Estimates, from a fitted model

# ML-estimated bandgap [eV]; ML-estimated thermal expansion coefficient α [10⁻⁶/K]; ML-estimated Debye temperature [kelvins]; ML-estimated melting temperature [kelvin]
NOSc is 2.52 10 614 1784
BeGa<sub>2</sub>S<sub>10</sub>Y<sub>4</sub> is 2.87 11 334 1477
SrI2O8 is 3.38 23 274 822
SrCuSO is 1.43 15 304 1318
Ge<sub>2</sub>Rb<sub>3</sub>Te<sub>6</sub>Yb is 1.07 24 133 1013
BaMn<sub>0.06</sub>Mg<sub>0.94</sub>BiF is 0.75 18 219 1284
LiNaSe is 3.40 31 324 1218
MnB<sub>1.4</sub>H<sub>5</sub>C<sub>0.6</sub>Cl is 4.21 22 350 664
Co<sub>3</sub>Li<sub>3</sub>O<sub>24</sub>V<sub>7</sub>Zn<sub>2</sub> is 1.88 11 457 1223
Pd<sub>0.6</sub>Ir<sub>0.4</sub>S<sub>2</sub> is 0.87 7.0 266 1224
Al<sub>2</sub>KO<sub>9</sub>SmTe<sub>2</sub> is 4.23 12 329 1396
Mn<sub>5</sub>SeTe<sub>4</sub> is 1.90 7.9 182 1358
Ag<sub>4</sub>Mn<sub>2</sub>O<sub>6</sub>Te is 1.95 14 226 1121
Bi2WI2O11 is 3.14 16 237 983
O<sub>6</sub>PrRbTe<sub>2</sub> is 3.51 19 244 1242
MgMoO<sub>7</sub>Sb<sub>2</sub> is 3.40 13 293 1053
AgLaOTe is 2.26 14 220 1633
Ga1.9Al0.1O3 is 5.06 6.6 565 1885
KO<sub>12</sub>Te<sub>2</sub>V<sub>3</sub> is 2.56 16 326 996
Ba<sub>2</sub>Se<sub>4</sub>Zr (space group I4/mmm) is 1.07 14 217 1730
Be<sub>0.08</sub>Cd<sub>0.92</sub>Te is 1.69 6.1 164 1229
BaAl2B1.9Dy0.1O7 is 6.02 4.8 418 1776
Na3CrBrO4 is 2.75 26 290 954
MgO<sub>9</sub>P<sub>2</sub>Pb<sub>3</sub> is 4.00 12 319 1283